Compound  Space group  Functional  Imaginary relative permittivity (2nk) at 633 nm
NbCr3Al2  P4mm  ML-r²SCAN  27